# Predictions of a model fitted to DFT for known or invented materials

ML-r²SCAN+rVV10 run on Ba8Nb6Co9Pd2 (P-3m1) finished: volume dependence of the magnetic moment, ∂ln m/∂ln V = 1.19
ML-DFT-r2SCAN run on Y5RuIn4 (P4/mmm) finished: volume dependence of the magnetic moment, ∂ln m/∂ln V = 1.30
ML-DFT-r2SCAN run on FeNi6Ge (P-6m2) finished: volume dependence of the magnetic moment, ∂ln m/∂ln V = 0.65
ML-r²SCAN+U run on VNiW2O8 (P-3m1) finished: volume dependence of the magnetic moment, ∂ln m/∂ln V = 0.09
ML-r²SCAN+U run on CdZnNiF6 (P-4) finished: volume dependence of the magnetic moment, ∂ln m/∂ln V = -0.02
ML-r²SCAN+U run on Ba2CoYO5 (P2_1) finished: volume dependence of the magnetic moment, ∂ln m/∂ln V = 0.06
ML-r²SCAN+rVV10 run on C20H20Cu5Pb6O14 (P-1) finished: volume dependence of the magnetic moment, ∂ln m/∂ln V = 0.03
ML-DFT-r2SCAN run on Mn4Fe3Ru (P4/mmm) finished: volume dependence of the magnetic moment, ∂ln m/∂ln V = 0.88
ML-DFT-r2SCAN run on Ni9Cr2As (P4/mmm) finished: volume dependence of the magnetic moment, ∂ln m/∂ln V = 1.25
ML-DFT-r2SCAN run on Ba2CuRuO6 (C2/m) finished: volume dependence of the magnetic moment, ∂ln m/∂ln V = 0.15
ML-r²SCAN+U run on Cr2Sb2As2O13 (P2_1/c) finished: volume dependence of the magnetic moment, ∂ln m/∂ln V = 0.20
ML-DFT-r2SCAN run on Zn3CoNiAg3 (P-3m1) finished: volume dependence of the magnetic moment, ∂ln m/∂ln V = 1.01
ML-DFT-r2SCAN run on AgCe3SnS7 (P63) finished: volume dependence of the magnetic moment, ∂ln m/∂ln V = 0.09
ML-DFT-r2SCAN run on CrRh6Al (P4/mmm) finished: volume dependence of the magnetic moment, ∂ln m/∂ln V = 2.06